The following values are all machine-learning estimates of the named functional's results, rather than calculations or measurements. Some random noise has been added.

The ML-HSE06 data give the pairwise binding energy for Au at an interstitial site with the Nb_i defect as its nearest neighbour in zinc-blende AlAs (remark: all defects neutral) as about 1.38 eV.
Using ML-HSE06, we find that the defect-pair binding energy for a complex of C at a site normally held by N and Mg at a site normally held by B at nearest-neighbour separation in bulk hexagonal BN (remark: all defects neutral) is 0.37 eV.
The predicted binding energy (neutral pair relative to its separate neutral parts, positive if bound) for interstitial Ag and an extra vanadium atom between lattice sites side by side in ZnTe, using ML-HSE06, is 0.8 eV.
Within ML-HSE06, the association energy (energy released on pairing, with all species neutral) for a pair of adjacent defects in monolayer MoS2 comprising one Na atom in place of a host Mo atom and Ru occupying one Mo site comes to 1.42 eV.
The association energy (energy released on pairing, with all species neutral) for a pair of adjacent defects in cubic BN comprising Ru at a site normally held by B and a vacancy on the N sublattice, according to ML-HSE06, is about 4.2 eV.
The ML-HSE06 functional places the pairing energy (isolated neutral defects minus neutral pair, positive if bound) for Bi on the Ga sublattice directly beside an empty Sb lattice site in zinc-blende GaSb at 2.6 eV.
The ML-HSE06 result for the association energy (energy released on pairing, with all species neutral) of CdTe (F-43m) containing a vacancy on the Te sublattice and C substituting for Cd as nearest neighbours is 1.2 eV.
Going by ML-HSE06, the binding energy (neutral pair relative to its separate neutral parts, positive if bound) for a defect pair in monolayer MoS2 with a single Mo vacancy next to a single vanadium atom replacing Mo should be 0.4 eV.
The neutral-pair binding energy (positive when the pair is more stable than its separate neutral parts) for a single C atom replacing Se and an adsorbed S atom side by side in monolayer WSe2, according to ML-HSE06, is about 2.02 eV.
We consider B on the Mo sublattice and an added Au atom on top of the layer side by side in monolayer MoSe2 (remark: all defects neutral), for which the ML-HSE06 defect-defect binding energy is 2.36 eV.
In the case of the 1NN complex of the H adatom with Si on the Te sublattice in monolayer MoTe2, the neutral-pair binding energy from ML-HSE06 is 2.0 eV.
We report the ML-HSE06 neutral complex binding energy for an extra Pt atom between lattice sites next to the Re-on-Zn substitution in zinc-blende ZnSe as 1.5 eV.
